## PrMnSi (P21/c)
ML-r²SCAN results
elastic modulus c<sub>66</sub>: 56 GPa

## LuNi2B2 (P-4)
ML-r²SCAN results
elastic modulus c<sub>66</sub>: 92 GPa

## TaWPt<sub>6</sub> (Pmm2)
ML-r²SCAN results
elastic modulus c<sub>66</sub>: 85 GPa

## AuGaGeSe<sub>4</sub> (I-4)
ML-r2SCAN+rVV10 results
elastic modulus c<sub>66</sub>: 27 GPa

## SrGeScSe<sub>3</sub> (Pnma)
ML-r²SCAN results
elastic modulus c<sub>66</sub>: 29 GPa

## Ti3GaSi2 (Cmme)
ML-r²SCAN results
elastic modulus c<sub>66</sub>: 98 GPa

## La2RuGeN (P4/mmm)
ML-r²SCAN results
elastic modulus c<sub>66</sub>: 28 GPa

## Cu<sub>2</sub>HfRh<sub>4</sub>Ga (F222)
ML-r²SCAN results
elastic modulus c<sub>66</sub>: 65 GPa

## Co<sub>6</sub>Zn<sub>2</sub>C (P4/mmm)
ML-r²SCAN results
elastic modulus c<sub>66</sub>: 67 GPa

## KRbAg2N4O12 (C2/m)
ML-r²SCAN results
elastic modulus c<sub>66</sub>: 7 GPa

## MgAu<sub>8</sub>In<sub>2</sub> (C2/m)
ML-r²SCAN results
elastic modulus c<sub>66</sub>: 28 GPa

## InTi4Rh5 (P4/mmm)
ML-r²SCAN results
elastic modulus c<sub>66</sub>: 61 GPa

## CuNi4Pt4 (I4/mmm)
ML-r²SCAN results
elastic modulus c<sub>66</sub>: 59 GPa

## Zn<sub>10</sub>Ge<sub>3</sub>S<sub>2</sub>N<sub>2</sub>O<sub>11</sub> (Cmc2<sub>1</sub>)
ML-r²SCAN results
elastic modulus c<sub>66</sub>: 36 GPa

## Ba<sub>2</sub>Y<sub>2</sub>TiNi<sub>4</sub>Po (P4/mmm)
ML-r²SCAN results
elastic modulus c<sub>66</sub>: 30 GPa

## TiY2InC (P4/mmm)
ML-r²SCAN results
elastic modulus c<sub>66</sub>: 65 GPa

## MgNi<sub>2</sub>As<sub>2</sub> (I4/mmm)
ML-r²SCAN results
elastic modulus c<sub>66</sub>: 10 GPa

## Cu2ZnSiTe2S2 (P1)
ML-r2SCAN+rVV10 and r2SCAN results
elastic modulus c<sub>66</sub>: 35 GPa

## MgRh<sub>2</sub>Ni<sub>9</sub> (P4/mmm)
ML-r²SCAN results
elastic modulus c<sub>66</sub>: 126 GPa

## Zr<sub>4</sub>PdAg<sub>3</sub> (P4/mmm)
ML-r²SCAN results
elastic modulus c<sub>66</sub>: 34 GPa

## CoNi<sub>7</sub>Si<sub>8</sub> (P-1)
ML-r²SCAN results
elastic modulus c<sub>66</sub>: 127 GPa

## Bi<sub>3</sub>InSn<sub>2</sub>Se<sub>8</sub> (C2/m)
ML-r2SCAN+rVV10 results
elastic modulus c<sub>66</sub>: 21 GPa

## MgCdSnGeF<sub>8</sub> (P4/nmm)
ML-r2SCAN+rVV10 results
elastic modulus c<sub>66</sub>: 33 GPa

## ZrIn<sub>2</sub>Ga (Pmmn)
ML-r²SCAN results
elastic modulus c<sub>66</sub>: 64 GPa

## Sc<sub>6</sub>Cu<sub>2</sub>Sn<sub>7</sub> (C2/m)
ML-r²SCAN results
elastic modulus c<sub>66</sub>: 46 GPa

## NbFeCo<sub>5</sub>Ni<sub>5</sub>Pd<sub>4</sub> (C2/m)
ML-r²SCAN results
elastic modulus c<sub>66</sub>: 115 GPa

## Be<sub>3</sub>Cr<sub>9</sub>Ni<sub>5</sub>Rh<sub>15</sub> (Cmce)
ML-r²SCAN results
elastic modulus c<sub>66</sub>: 124 GPa

## Eu<sub>2</sub>IrWO<sub>7</sub> (P1)
ML-r²SCAN results
elastic modulus c<sub>66</sub>: 66 GPa

## CuRhPdP2 (I-4m2)
ML-r²SCAN results
elastic modulus c<sub>66</sub>: 33 GPa

## triclinic IrAg<sub>2</sub>Mn<sub>2</sub>YF<sub>14</sub> (P-1)
ML-r2SCAN+U results
elastic modulus c<sub>66</sub>: 16 GPa

## MgAu2Bi (P4/mmm)
ML-r²SCAN results
elastic modulus c<sub>66</sub>: 27 GPa

## Sr<sub>2</sub>Ni<sub>12</sub>Ag<sub>8</sub>As<sub>4</sub>P<sub>5</sub> (I-4m2)
ML-r²SCAN results
elastic modulus c<sub>66</sub>: 32 GPa